Machine-learning estimates, not calculations

Calculations on the Cd(0001)/BaSO4(100) (baryte type) interface with ML-predicted r2SCAN+rVV10 (remark: this method failed a lab check: a work of adhesion's change between two substrates) yield a W_sep of 0.36 J/m2.
Calculations on the YGe3(021) (Cmcm)/MgO2H2(0001) (P-3m1) interface with ML-predicted r2SCAN+rVV10 (remark: this method failed a lab check: work of separation) yield a W_sep of 0.38 J/m2.
With ML-predicted r2SCAN+rVV10, we obtain for Pm-3m Ni3Si(100) on I-42d SiO2(001) (remark: this method failed a lab check: work of separation) a W_sep of 2.43 J/m2.
Calculations on the YB12(110) (Fm-3m)/HfB12(110) (Fm-3m) interface with ML-predicted r2SCAN+rVV10 yield a W_sep of 6.52 J/m2.
With ML-predicted r2SCAN+rVV10, we obtain for the TiAl(101)/LaGaO3(120) (orthorhombic perovskite type) interface (remark: this method failed a lab check: a work of adhesion's change between two substrates) a W_sep of 2.1 J/m2.
Calculations on the BaTiO3(100) (P4mm)/ThS2(100) (Pnma) interface with ML-predicted r2SCAN+rVV10 yield a W_sep of 0.57 J/m2.
Calculations on P63/mmc Hf(10-10) on P42/mmc PtS(001) with ML-predicted r2SCAN+rVV10 (remark: this method failed a lab check: work of separation) yield a W_sep of 3.99 J/m2.
Calculations on P-3m1 Sc2C(01-11) on Fm-3m SrO(100) with ML-predicted r2SCAN+rVV10 (remark: this method failed a lab check: work of separation) yield a W_sep of 0.86 J/m2.
With ML-predicted r2SCAN+rVV10, we obtain for the ScRh3(100) (Pm-3m)/TmMg(110) (Pm-3m) interface a W_sep of 4.32 J/m2.
Calculations on the Cd2GeAs4(001) (Pnma)/Ba2ZnBi2(010) (Ibam) interface with ML-predicted r2SCAN+rVV10 yield a W_sep of 0.66 J/m2.
Calculations on F-43m AlAs(110) on R-3m KHoS2(10-14) with ML-predicted r2SCAN+rVV10 yield a W_sep of 0.68 J/m2.
With ML-predicted r2SCAN+rVV10, we obtain for the ZrGe(110) (Pnma)/ScAl3(100) (Pm-3m) interface a W_sep of 2.14 J/m2.
Calculations on the V2GaC(0001) (P63/mmc)/MoN(10-11) (P63mc) interface with ML-predicted r2SCAN+rVV10 yield a W_sep of 4.86 J/m2.
Calculations on the La(001)/TaSi2(10−11) (C40 type) interface with ML-predicted r2SCAN+rVV10 (remark: this method has passed no lab check, and failed one on pairs that react) yield a W_sep of 2.65 J/m2.
With ML-predicted r2SCAN+rVV10, we obtain for the Co2B(101) (I4/mcm)/CaZn2P2(10-11) (P-3m1) interface (remark: this method failed a lab check: work of separation) a W_sep of 2.17 J/m2.
Calculations on the Ca(111)/MoN(10−10) (δ-MoN type) interface with ML-predicted r2SCAN+rVV10 (remark: this method has passed no lab check, and failed one on pairs that react) yield a W_sep of 2.35 J/m2.